Surrogate-model predictions for materials that may not exist (not calculations).

Tl2IrO4 (space group C2); ML-DFT-r2SCAN (remark: without LO-TO splitting); ω_max(Γ) 665 cm-1
Ca2GaBi2 (space group Cmc2_1), (110)-oriented surface; ML-r2SCAN+rVV10; E_vac − E_F 3.56 eV
a-La16.9Hf9Ti8.6Ta1.4O64.1; ML-r2SCAN+rVV10 (remark: a learned potential made the glass); ΔE_form -3.67 eV/atom
ErAg2Si2 (space group I4/mmm); ML-DFT-r2SCAN; ω_p 4.49 eV
interface of Ba0.5Pb0.5Hf0.75Ti0.25O3 with KTaO3, strained to PbSnO3 (001); an ML model of a dielectric-dependent hybrid with spin–orbit coupling (remark: this method failed a lab check); conduction-band edge of the second layer above that of the first layer -0.61 eV
Cr on top of a-HfSiO4, with 2 interfacial O atoms per nm²; ML-DFT-r2SCAN (remark: a learned potential made the glass); unrelaxed interfacial separation energy per unit area 1.75 J/m²
LiRuGaSn (space group F-43m); ML-DFT-r2SCAN; compression modulus 120 GPa
double-layer Zr2PTe2; ML-r2SCAN+rVV10 (remark: this method failed a lab check); interfacial work of separation 0.361 J/m²
FrOH·H2O (space group Amm2); ML-DFT-r2SCAN; electronic part of the relative permittivity (ε_el) 2.49
diamond(111) covered by YCu2; ML-r2SCAN with HSE06 band edges (remark: this method failed a lab check); n-type barrier height 4.09 eV
amorphous Si90Ca10 oxynitride with 55% N; ML-r2SCAN with HSE06's shift (remark: a learned potential made the glass; this method failed a lab check); predicted Tauc gap 5.03 eV
Y4I4BrCl3F4 (space group Cm); ML-r2SCAN+rVV10; m_h* 1.50 m_e
Mg4GaAu6F29 (space group Cm); ML-DFT-HSE06; predicted bandgap energy 4.07 eV
Y8TiN6 (space group R-3); ML-DFT-r2SCAN; ω_p 2.63 eV
a-Si25Y12.9O47.8N14.3; ML-DFT-r2SCAN (remark: a learned potential made the glass); predicted bandgap with tail states 3.75 eV
Ru(0001)–PbF2(110) interface; ML-r2SCAN+rVV10 with HSE06 band edges; n-type barrier height 2.36 eV
Ca8Mn3Ni9Br8O16 (space group P-3m1), temp. 300 K; ML-DFT-r2SCAN; k_L (no isotope scattering) 4.0 W/(m·K)
CeVO4 (cerium vanadate) (space group P2_1/c); ML-DFT-HSE06; predicted bandgap energy 2.68 eV
CaZnF4 (space group I41/a); ML-DFT-r2SCAN; predicted bandgap energy 6.16 eV
Na2InSbO4 (space group P2_1/m), (121)-oriented surface; ML-DFT-r2SCAN; surface energy per unit area 0.49 J/m²
interface of β-Al0.25In0.25Ga1.5O3 with β-AlGaO3, strained to β-Al0.5Ga1.5O3 (−201); an ML model of a dielectric-dependent hybrid with spin–orbit coupling (remark: this method failed a lab check); valence-band edge of the first layer above that of the second layer 0.36 eV
Ca3InBi2As (space group P4/nmm), (001)-oriented surface; ML-r2SCAN+rVV10; surface energy per unit area 0.43 J/m²
a-GeTeSe (atomic ratio Ge:Te:Se = 26:34:40); ML-r2SCAN+D3 (remark: a learned potential made the glass); predicted energy gap excluding band tails 1.26 eV
Zn2Sn2As3P (space group P2221); ML-r2SCAN+rVV10; m_h* 0.36 m_e